Estimated by a model fitted to DFT

Task: estimate the ML-predicted r2SCAN+rVV10 result for cubic HfO2(111) on a tetragonal TbPO4(100) substrate.
Answer: ideal work of separation 1.39 J/m²

Task: estimate the ML-predicted r2SCAN+rVV10 result for a Hf(0001)/MgWO4(−111) (wolframite type) stack (remark: this method failed a lab check: a work of adhesion's change between two substrates).
Answer: ideal work of separation 2.94 J/m²

Q: What does ML-predicted r2SCAN+rVV10 give for fcc Cu(111) on a tetragonal GeO2(101) substrate (remark: this method failed a lab check: work of separation)?
A: The ideal work of separation is 1.52 J/m².

Q: What does ML-predicted r2SCAN+rVV10 give for a Rh(111)/S-terminated Ti2SC(0001) (211 MAX type) stack (remark: this method has passed no lab check, and failed one on pairs that react)?
A: The ideal work of separation is 2.32 J/m².

Task: estimate the ML-predicted r2SCAN+rVV10 result for face-centered cubic Pt(100) on a rhombohedral Pd20Te7(01-12) substrate.
Answer: ideal work of separation 3.12 J/m²

Task: estimate the ML-predicted r2SCAN+rVV10 result for P63/mmc MnAs(10-10) on C2/m Ni3Sn4(20-1).
Answer: ideal work of separation 1.66 J/m²

Task: estimate the ML-predicted r2SCAN+rVV10 result for hexagonal MoC(10-10) on a cubic CdF2(110) substrate (remark: this method failed a lab check: work of separation).
Answer: ideal work of separation 1.06 J/m²

Q: What does ML-predicted r2SCAN+rVV10 give for tetragonal TiAl(101) on a half-Heusler YPtSb(100) substrate (remark: this method failed a lab check: work of separation)?
A: The ideal work of separation is 2.11 J/m².

Task: estimate the ML-predicted r2SCAN+rVV10 result for tetragonal BaSrTi2O6(110) [perovskite (100)] on a trigonal BaMg2Sb2(0001) substrate.
Answer: ideal work of separation 1.38 J/m²

Q: What does ML-predicted r2SCAN+rVV10 give for Pm-3m HfRu(111) on Pm-3m Ba3SnO(100)?
A: The ideal work of separation is 2.48 J/m².

Q: What does ML-predicted r2SCAN+rVV10 give for Sb(0001) on TiSi2(010) (C49 structure) (remark: this method has passed no lab check, and failed one on pairs that react)?
A: The ideal work of separation is 0.96 J/m².

Q: What does ML-predicted r2SCAN+rVV10 give for hexagonal WC(10-10) on a tetragonal ZnGa2S4(100) substrate (remark: this method failed a lab check: work of separation)?
A: The ideal work of separation is 0.89 J/m².